Approximate values from a learned model for real and hypothetical materials (not simulated directly)

Within ML-HSE06 + spin-orbit coupling, In0.0625Al0.3125Ga0.625Sb/In0.6875Ga0.3125As0.625Sb0.375 on In0.875Al0.125As(001) (remark: this method failed a lab check) is found to have a hole barrier from the first layer into the second of 0.2 eV. Within ML-HSE06, CsHo3Se5 (#62) (remark: 4f levels left out) is found to have a predicted band gap of 2.4 eV. amorphous As61La39 oxide was studied in ML-r²SCAN (remark: a learned potential made the glass), where its predicted gap with tail states equals 3.7 eV. Within ML-r²SCAN, LaNiMgAl5 (#44) is found to have a bulk modulus of 81 GPa. Within ML-r²SCAN, Ca4Ni3Cu (#25) is found to have a plasma frequency of 3.3 eV. Within ML-r2SCAN+rVV10, a stack of two Ta3IrSe8 monolayers (remark: this method failed a lab check) is found to have a work of separation of 0.34 J/m². Within ML-r²SCAN, dilute-limit Pt incorporation in Mn (#194) is found to have a heat of solution from its element of -1.2 eV. Within ML-r²SCAN, K2SeS2O6 (P21/c) is found to have a shear modulus of 9 GPa. W24SbO47 (#1) was studied in ML-r2SCANh, where its predicted band gap equals 1.1 eV. Within ML-r2SCAN+rVV10 with HSE06 band edges, Sn(100) deposited on matlockite-type BiOCl(001) is found to have an electron barrier of -0.1 eV. Within ML-r²SCAN, Pr2Ti2O5S2 (I4/mmm) is found to have a static dielectric constant of 46. Within ML-r2SCAN+rVV10, CuZn(110) deposited on δ-MoN-type MoN(10−11) (remark: this method failed a lab check) is found to have a work of separation of 2.7 J/m². a stack with a mixed oxide of scandium (75%) and lutetium (25%) between amorphous SiO2 and amorphous HfO2 was studied in ML-r²SCAN (remark: a learned potential made the glass; this method failed a lab check; the HfO2 is largely crystalline), where its threshold shift equals -0.15 V. Within ML-r2SCAN+rVV10 with HSE06 band edges, monoclinic MoO2(100) deposited on hexagonal GaN(0001)A (remark: this method failed a lab check) is found to have an electron barrier of 0.9 eV. Mg3Fe4Co2Ru10 (I4mm) was studied in ML-r²SCAN, where its predicted band gap equals 0.0 eV. Within ML-DD-RSH-CAM, interstitial H in Ca2Ti3O8 (C2/m) (remark: further charges may be stable) is found to have a transition level above valence band (+1/0) of 4.6 eV. Within ML-r2SCAN+rVV10, Cs2Ga2As2Se9 (Pmn21) is found to have a shear modulus of 8 GPa. Cu5ZnPt2O8 (Cmmm) was studied in ML-r2SCAN, with HSE06's ε∞, where its static dielectric constant equals 11. Within ML-HSE06, Cd3PbSe4 (I-43m) is found to have a predicted band gap of 1.4 eV. Within ML-r²SCAN, the Li4Mn4CN2S (100) surface (#30) is found to have a surface energy of 0.9 J/m2. Within ML-r2SCAN+rVV10, Pt(111) deposited on C40-type TaSi2(0001) (remark: this method failed a lab check) is found to have a work of separation of 5.2 J/m². Within ML-r2SCAN+U, Ta7V5O18 (P1) is found to have a mean electron effective mass of 7 m_e. Within ML-r²SCAN, the (10-14) surface of Li2YNpO6 (R-3) is found to have an ionization energy of 6.2 eV. the La2TaO (021) surface (#65) was studied in an ML model of the study of adsorption in HSE06+D4 (starting from r2SCAN's structures), where its adsorption energy of OH by HSE06+D4 equals -2.4 eV. the Ca5Hf3Sc6In3 (001) surface (#141) was studied in ML-r²SCAN, where its work function equals 2.7 eV. K2MgHfS4 (I-4) was studied in ML-r²SCAN (remark: without LO-TO splitting), where its highest zone-center phonon frequency equals 413 cm-1. Within ML-r2SCAN+rVV10, a stack of two YTe3 monolayers (remark: this method failed a lab check) is found to have a work of separation of 0.38 J/m². Dilute-limit Mo incorporation in β-Hf was studied in ML-r²SCAN, where its heat of solution from its element equals 0.7 eV. Within ML-r2SCAN+rVV10, the orthorhombic Ni2Si(001)/tetragonal CdSnP2(110) interface (remark: this method failed a lab check) is found to have a work of separation of 2.2 J/m². YRhC (#131) was studied in ML-r²SCAN, where its shear modulus equals 57 GPa. KNaOsO4 (#82) was studied in ML-r²SCAN, where its mean electron effective mass equals 7 m_e. Ni(111) deposited on antifluorite-type Na2O(111) was studied in ML-r2SCAN+rVV10 with HSE06 band edges, where its electron barrier equals 2.5 eV.